Surrogate-model predictions

F-43m TiNiSn(110) on Pa-3 RuSe2(100)
functional: estimated r2SCAN+rVV10
W_sep: 2.43 J m⁻²

Pm-3m YAg(110) on P42/nmc HfO2(101)
functional: estimated r2SCAN+rVV10
remark: this method failed a lab check: work of separation
W_sep: 1.56 J m⁻²